Learned estimates of DFT results for materials that may not exist.

1. amorphous SiO2/HfO2 with an oxide layer of 75% Pr and 25% Ti: ML-r2SCAN meta-GGA (remark: a learned potential made the glass; this method failed a lab check; the HfO2 is largely crystalline) ΔVth -0.460 V
2. amorphous SiO2/HfO2 with an oxide layer of 75% Mo and 25% P: ML-r2SCAN meta-GGA (remark: a learned potential made the glass; this method failed a lab check; the HfO2 is largely crystalline) ΔVth -0.292 V
3. amorphous SiO2–HfO2 dielectric stack incorporating an interlayer of scandium oxide: ML-r2SCAN meta-GGA (remark: a learned potential made the glass; this method failed a lab check; the HfO2 is largely crystalline) ΔVth -0.118 V
4. a-SiO2/(P,Lu)Ox/a-HfO2 (P:Lu = 75:25 in the interlayer): ML-r2SCAN meta-GGA (remark: a learned potential made the glass; this method failed a lab check; the HfO2 is largely crystalline) ΔVth -0.378 V
5. amorphous SiO2–HfO2 dielectric stack incorporating an interlayer of tungsten oxide: ML-r2SCAN meta-GGA (remark: a learned potential made the glass; this method failed a lab check; the HfO2 is largely crystalline) ΔVth -0.222 V
6. a-SiO2/(Te,Sn)Ox/a-HfO2 (Te:Sn = 75:25 in the interlayer): ML-r2SCAN meta-GGA (remark: a learned potential made the glass; this method failed a lab check; the HfO2 is largely crystalline) ΔVth -0.653 V
7. a-SiO2/(Sr,Ga)Ox/a-HfO2 (Sr:Ga = 75:25 in the interlayer): ML-r2SCAN meta-GGA (remark: a learned potential made the glass; this method failed a lab check; the HfO2 is largely crystalline) ΔVth -0.889 V
8. a-SiO2/(Mo,Na)Ox/a-HfO2 (Mo:Na = 75:25 in the interlayer): ML-r2SCAN meta-GGA (remark: a learned potential made the glass; this method failed a lab check; the HfO2 is largely crystalline) ΔVth -0.757 V
9. amorphous SiO2/HfO2 with an oxide layer of 50% Lu and 50% Nb: ML-r2SCAN meta-GGA (remark: a learned potential made the glass; this method failed a lab check; the HfO2 is largely crystalline) ΔVth -0.066 V
10. amorphous SiO2/HfO2 with an oxide layer of 50% Mo and 50% Ga: ML-r2SCAN meta-GGA (remark: a learned potential made the glass; this method failed a lab check; the HfO2 is largely crystalline) ΔVth -0.017 V
11. a-SiO2/(Ag,Th)Ox/a-HfO2 (Ag:Th = 50:50 in the interlayer): ML-r2SCAN meta-GGA (remark: a learned potential made the glass; this method failed a lab check; the HfO2 is largely crystalline) ΔVth -0.761 V
12. a-SiO2/(La,Sc)Ox/a-HfO2 (La:Sc = 75:25 in the interlayer): ML-r2SCAN meta-GGA (remark: a learned potential made the glass; this method failed a lab check; the HfO2 is largely crystalline) ΔVth -0.540 V
13. amorphous SiO2/HfO2 with an oxide layer of 75% Yb and 25% Be: ML-r2SCAN meta-GGA (remark: a learned potential made the glass; this method failed a lab check; the HfO2 is largely crystalline) ΔVth -0.227 V
14. a-SiO2/(Pr,Ge)Ox/a-HfO2 (Pr:Ge = 75:25 in the interlayer): ML-r2SCAN meta-GGA (remark: a learned potential made the glass; this method failed a lab check; the HfO2 is largely crystalline) ΔVth -0.486 V
15. amorphous SiO2/HfO2 with an oxide layer of 75% Ba and 25% In: ML-r2SCAN meta-GGA (remark: a learned potential made the glass; this method failed a lab check; the HfO2 is largely crystalline) ΔVth -1.149 V
16. a-SiO2/(Sn,La)Ox/a-HfO2 (Sn:La = 75:25 in the interlayer): ML-r2SCAN meta-GGA (remark: a learned potential made the glass; this method failed a lab check; the HfO2 is largely crystalline) ΔVth -0.196 V